Properties predicted by machine learning (not first-principles results):

| compound | space group | case | theory | remark | result |
|---|---|---|---|---|---|
| LuPO4 | P6222 | (10-11) surface | ML-r2SCAN+rVV10 | - | E_vac − E_VBM 6.50 eV |
| crystalline MoTiN2/a-HfO2 interface | - | - | ML-r²SCAN | a learned potential made the glass | ideal work of separation with unrelaxed surfaces 1.99 J/m^2 |
| tetragonal SrMg2Zn2(112) slab | #139 | - | ML-r²SCAN | - | workfunction 3.34 eV |
| NbCrN/AlGaSb2(001) interface | - | - | ML-r²SCAN | - | interfacial energy γ 0.45 J/m^2 |
| tetragonal palladium sulfide | #84 | point defect H_i | ML-r2SCAN with HSE06 band edges | further charges may be stable | charge-state transition level (+/0) referenced to the VBM 0.85 eV |
| CoAl(110) on LaAlO3(11−20) (rhombohedral perovskite structure) | - | - | ML-r2SCAN+rVV10 with HSE06 band edges | - | Schottky barrier to the conduction band 1.56 eV |
| melt-quenched amorphous magnesium silicon oxynitride (Mg0.63Si0.37O0.897N0.315) | - | - | ML-HSE06 | a learned potential made the glass | predicted band gap including tail states 3.97 eV |
| melt-quenched amorphous Te0.56Ga0.12Si0.12As0.11Sb0.09 | - | - | an ML model of a learned potential | - | density 5.03 g/cc |
| rhombohedral Bi2SbTe2S | #166 | - | ML-r2SCAN+rVV10 | - | Drude plasma frequency 0.48 eV |
| orthorhombic ScTi4O6(001) slab | #63 | - | ML-RPBE | - | RPBE-calculated adsorption energy E_ads for CH3 0.08 eV |
| CN | P-6m2 | - | ML-r2SCAN+rVV10 | without LO-TO splitting | highest-frequency Γ mode without LO–TO splitting 1838 cm⁻¹ |
| melt-quenched amorphous SnSiZrTiOx (Sn:Si:Zr:Ti = 72:11:10:7) | - | - | ML-r2SCAN+rVV10 | a learned potential made the glass | energy of formation ΔEf -2.14 eV atom⁻¹ |
| orthorhombic Mn4Zn2GaPt6 | #70 | - | ML-r2SCAN, from the Fermi surface | - | mean free-carrier plasma frequency ωpl 3.29 eV |
| ZrRu2/c-BN(001) interface | - | - | ML-r2SCAN with HSE06 band edges | this method failed a lab check | Schottky barrier to the conduction band 3.59 eV |
| Cu2GeS3 | Cmc21 | (100) surface, from the bulk band edges | ML-HSE06 | - | E_vac − E_VBM 5.51 eV |
| trigonal FrRbSeO3(01-11) slab | #164 | - | ML-r²SCAN | - | E_vac − E_VBM 4.62 eV |
| triclinic Sc2TaAg3Te4Se3 | #1 | at 300 kelvin | ML-r2SCAN+rVV10 | - | κL (isotopically pure) 0.86 W m-1 K-1 |
| α-In2Se3 monolayer (octahedral In down)/Ca2N | - | - | ML-r2SCAN+rVV10 | - | work of separation without relaxation 2.81 J/m^2 |
| MgS0.5Se0.4375Te0.0625/In0.1875Al0.8125P on InP(110) | - | - | ML-HSE06 + spin-orbit coupling | this method failed a lab check | valence band offset (MgS0.5Se0.4375Te0.0625 relative to In0.1875Al0.8125P) -1.10 eV |
| La in Ag at 650 K | - | - | ML-r²SCAN | - | grain-boundary segregation free energy ΔG_seg -0.92 eV |
| monoclinic Si2B11P(11-1) slab | #8 | from the bulk band edges | ML-HSE06 | - | E_vac − E_VBM 6.22 eV |
| tetragonal ZnInSe2 | #115 | - | ML-HSE06 | - | predicted band-gap energy 0.00 eV |
| monoclinic AgBi2O3F | #11 | - | ML-HSE06 | - | predicted band-gap energy 2.62 eV |
| AgP3S6 | Fmmm | - | ML-r2SCAN+rVV10 | - | bulk modulus B0 22.3 GPa |